the Ru(10-10)/GaTe monolayer junction was studied in ML-r²SCAN+rVV10, where its work per unit area to rigidly separate the interface equals 1.61 J m-2.
monolayer BiOCl on Tl(10-10) was studied in ML-r²SCAN+rVV10, where its work per unit area to rigidly separate the interface equals 0.30 J m-2.
Within ML-r²SCAN+rVV10, monolayer PdSe2 on Ni(110) is found to have a work per unit area to rigidly separate the interface of 3.14 J m-2.
the Cu(111)/PdS2 monolayer junction was studied in ML-r²SCAN+rVV10, where its work per unit area to rigidly separate the interface equals 1.29 J m-2.